Learned estimates of DFT results for real and hypothetical materials (not first-principles results):

When a Li-on-Zn substitution ($\mathrm{Li_{Zn}}$) in SrCaZnP$_{2}$ (Cmc2$_{1}$, No. 36) is calculated with ML-HSE06 (remark: further charges may be stable), the acceptor ionization energy (0/-1) is 0.0 eV.
When Ba$_{4}$ZnSn$_{2}$S (Pm$\bar{3}$m, No. 221) is calculated with ML-r2SCAN, the E$_{form}$ is -1.0 eV per atom.
We ran ML-r2SCAN on the (11$\bar{2}$0) face of ScMg$_{2}$Zn$_{3}$ (P$\bar{3}$m1, No. 164) and found that its work function Φ is 4.0 eV.
When a neutral Au vacancy in Y2MgAu2 (P4/mbm) (Au-rich) is calculated with ML-r2SCAN, the formation energy E$_{f}$ is 2.1 eV.
When La3In24Ni3Sn6Bi5 (P4/nmm) is calculated with ML-r2SCAN, quasi-harmonic to first order, the α$_{V}$/3 at 300 K (r2SCAN) is 16 10⁻⁶/K.
When Sr$_{4}$Pd$_{5}$Sb$_{5}$ (Cmcm, No. 63) is calculated with ML-PBEsol, the bulk resistivity at room temperature is 48 μΩ·cm.
We ran ML-r2SCAN+rVV10 on the ML GeS/NbN(100) interface and found that its unrelaxed interfacial cleavage energy is 1.7 J m⁻².
We ran ML-r2SCAN on the Ru$_{3}$Ni/a-ZrO$_{2}$ interface, interfacial oxygen 4.5 nm⁻² (remark: a learned potential made the glass; this method failed a lab check) and found that its metal gate effective work function is 4.9 eV.
When amorphous Ga–Ge–Se–S (30 at.% Ga, 15 at.% Ge, 48 at.% Se and 7 at.% S) is calculated with an ML model of a learned potential, the mass per unit volume is 4.5 g/cm3.
When Ba$_{3}$InO$_{4}$Br (I4/mcm, No. 140) is calculated with ML-r2SCAN+rVV10, the effective mass of holes is 1.9 m₀.
We ran ML-r2SCAN with HSE06 band edges on Sc5Si3 on AlGaN2(10-10) (remark: this method failed a lab check) and found that its E$_{c}$ − E$_{F}$ at the interface is 1.5 eV.
When Imm2 Cu2GeTe3(010) on P4/nmm SnO(001) is calculated with ML-r2SCAN+rVV10 (remark: this method failed a lab check), the work of separation W$_{sep}$ is 0.3 J m⁻².